Q: What does ML-r2SCAN meta-GGA give for a (0001)-oriented surface of K3La3ZrS8 (space group R-3m)?
A: The surface formation energy is 0.35 J/m2.

Task: estimate the ML-r2SCAN+rVV10 result for the (010) surface of Sr(SH)2 (space group Pnma).
Answer: surface formation energy 0.36 J/m2

Q: What does ML-HSE06 hybrid DFT give for SbSiPTe (space group P3m1)?
A: The estimated E_gap is 0.09 eV.

Task: estimate the ML-HSE06 hybrid DFT result for TlLaS2 (space group R-3m).
Answer: high-frequency dielectric constant ε∞ 6.19

Q: What does ML-HSE06 hybrid DFT give for Tm(Mg) in MgTiO3 (space group R3c) (remark: further charges may be stable; 4f levels left out)?
A: The (+/0) CTL above the VBM is 4.38 eV.

Q: What does ML-r2SCAN+rVV10 give for amorphous Si54P19Co18Li9 oxide (remark: a learned potential made the glass)?
A: The density (d) is 2.63 g/cc.

Task: estimate the ML-r2SCAN meta-GGA result for La2Pt4GeSb3 (space group P-4m2).
Answer: bulk elastic modulus 121 GPa

Q: What does ML-r2SCAN meta-GGA give for PtSn4 on GaN(000-1)?
A: The interfacial energy σ is 1.38 J/m2.

Task: estimate the ML-HSE06 + SOC result for Al0.375Ga0.625As0.4375P0.5625/Zn0.6875Mg0.3125S on GaAs(001) (remark: this method failed a lab check).
Answer: valence band offset ΔEv (positive if lower in Zn0.6875Mg0.3125S) 1.41 eV

Q: What does ML-RPBE give for the (001) surface of RhPt5 (space group Cmmm)?
A: The DFT (RPBE) adsorption energy for C* is 2.04 eV.

Task: estimate the ML-r2SCAN meta-GGA result for the (01-14) surface of Th3CN2 (space group P-3m1).
Answer: workfunction 2.07 eV

Q: What does ML-r2SCAN meta-GGA give for Nb2C (space group Fd-3m)?
A: The αV/3 at room temperature is 3.9 ppm/°C.